A fitted model's guesses for possibly hypothetical materials:

ML-DFT-r2SCAN run on PtCdSi (platinum cadmium silicide) in P4/nmm, no. 129, neutral Pt vacancy, Pt-rich limit finished: formation energy = 2.30 eV
ML-DFT-r2SCAN run on Si–Ca–O–N glass (27.4 at.% Si, 9.6 at.% Ca, 59.8 at.% O and 3.1 at.% N) (remark: a learned potential made the glass) finished: static dielectric constant = 6.49
an ML model of a learned potential run on amorphous Si32Al25Y22Ta21 oxynitride with 29% N finished: mass density = 4.78 g/cm³
ML-r2SCAN+rVV10 run on Ta2Si(112)–Mg(0001) interface (remark: this method failed a lab check) finished: W_sep = 2.34 J m-2
ML-r2SCAN+rVV10 run on LiCd5As3Se in Ibca, no. 73 finished: m_h = 0.49 m₀
ML-DFT-r2SCAN run on Ba4Al3FeN7 (barium aluminum iron nitride) in Cmce, no. 64 finished: m_h = 3.7 m₀
ML-DD-RSH-CAM run on Sn3SiO8 in I-42m, no. 121, O vacancy (remark: further charges may be stable) finished: (0/1-) acceptor level above the valence band = 4.78 eV
ML-r2SCAN+rVV10 run on intermetallic CuBi2 in C2/m, no. 12 finished: free-carrier plasma frequency = 5.99 eV
an ML model of a dielectric-dependent hybrid with spin–orbit coupling run on PbSnO3/BiAlO3 on NdScO3(001) (remark: this method failed a lab check) finished: VBO (PbSnO3 relative to BiAlO3) = 0.02 eV
ML-r2SCAN with hybrid band edges run on amorphous Zr0.9Al0.1O1.95 on GaP (remark: a learned potential made the glass; this method failed a lab check) finished: electron injection barrier = 1.03 eV
ML-r2SCAN with HSE06 band edges run on Ta2V4O13 in C2/m, O on V's site, in the growth that favours it most (remark: further charges may be stable) finished: midgap formation energy = 3.83 eV
ML-DFT-r2SCAN run on Nd4O4S3 in Amm2 finished: m_e* = 0.43 m₀
ML-r2SCAN+U run on Mn3Ga3O8 in C2/m finished: m_e* = 1.01 m₀
ML-DFT-r2SCAN run on MgGa2 on InGaP2(001) finished: interfacial energy γ = 0.29 J m-2
ML-r2SCAN+rVV10 run on Na2BeTe2 (sodium beryllium telluride) in Ibam, no. 72, absolute temperature 300 K finished: isotopically pure lattice thermal conductivity = 1.42 W m⁻¹ K⁻¹
ML-r2SCAN+rVV10 run on Sc3RhGa3Ge2 (scandium rhodium gallium germanide) in P-62m, no. 189 finished: ΔH_f = -0.87 eV per atom
ML-DFT-r2SCAN run on Ho2ScH9O9 (10-12) surface in P6_3/m, no. 176, from the bulk band edges (remark: 4f levels left out) finished: IP = 6.11 eV
ML-DFT-r2SCAN run on HfB2 contact on AlGaAs2(110) finished: interfacial energy γ = 1.83 J m-2
ML-DFT-r2SCAN run on intermetallic Zr2VAl3 in P4/mmm, no. 123 finished: ΔH_f = -0.42 eV per atom
ML-r2SCAN+rVV10 run on ZnY2C8N8 in P-3m1 (remark: without LO-TO splitting) finished: highest optical phonon frequency at Γ = 2430 cm^-1
ML-r2SCAN with HSE06 band edges run on Mg2PN3 in C2/m, no. 12, P vacancy, under the most favorable growth conditions for the defect (remark: further charges may be stable) finished: midgap formation energy = 5.54 eV
ML-DFT-r2SCAN run on intermetallic Sc3AgAl3Sn2 in P-62m, no. 189 finished: estimated VBM–CBM gap = 0.00 eV
ML-DFT-r2SCAN run on La7Al13ZnSn3Pt9 in Fdd2 finished: ΔH_f = -1.02 eV per atom
ML-r2SCAN+rVV10 run on Fddd TiSi2(010) on P6/mmm LaGa2(0001) (remark: this method failed a lab check) finished: W_sep = 2.61 J m-2
ML-PBEsol with spin–orbit coupling run on TiZr4C5 (titanium zirconium carbide) in I4/mmm, no. 139 finished: ρ(300 K) = 18.6 μΩ cm
ML-PBEsol with spin–orbit coupling run on PdTaTe (palladium tantalum telluride) in C2/m, no. 12 finished: ρ(300 K) = 87 μΩ cm
ML-DFT-r2SCAN run on intermetallic Ca3Ti2Ni4 in P2/m, no. 10 finished: estimated VBM–CBM gap = 0.00 eV
ML-DFT-r2SCAN run on Si–P–Mg–O glass (18.3 at.% Si, 11.6 at.% P, 2.3 at.% Mg and 67.8 at.% O) (remark: a learned potential made the glass) finished: static dielectric constant = 4.32
ML-r2SCAN+rVV10 run on film of F-43m TiPtSn(110) on P6_3/mmc MoTe2(0001) (remark: this method failed a lab check) finished: W_sep = 0.85 J m-2
ML-DFT-r2SCAN run on amorphous SiO2/HfO2 interface with 10.9×10¹⁴ germanium atoms per cm² added as an oxide layer (remark: a learned potential made the glass; this method failed a lab check; the HfO2 is largely crystalline) finished: gate threshold voltage shift = -0.060 V
ML-HSE06 with spin–orbit coupling run on InAs1−xPx (x = 0.875)/In0.6875Ga0.3125As0.5P0.5 heterojunction on a (001) InP substrate (remark: this method failed a lab check) finished: CBO (In0.6875Ga0.3125As0.5P0.5 relative to InAs0.125P0.875) = -0.11 eV
ML-HSE06 with spin–orbit coupling run on InxGa1−xAs (x = 0.6875)/ZnxMg1−xSe (x = 0.0625) heterojunction on a (001) In0.75Al0.25As substrate (remark: this method failed a lab check) finished: CBO (Zn0.0625Mg0.9375Se relative to In0.6875Ga0.3125As) = 1.19 eV